Machine-learning estimates, not calculations

[estimated HSE06] α-quartz SiO2 (space group P3_221), potassium in an interstitial position adjacent to silicon-site yttrium: complex binding energy (positive if bound) for (Y_Si–K_i)•• formed from Y_Si• + K_i• = 0.33 eV
[surrogate HSE06] corundum (Al2O3), aluminum-site yttrium adjacent to aluminum-site iron: complex binding energy (positive if bound) for neutral pair from neutral constituents = 0.17 eV